# Surrogate-model predictions

Task: estimate the ML-r²SCAN result for orthorhombic YAuGe2 (space group Immm, no. 71).
Answer: DOS at E_F with SOC 0.259 per eV per atom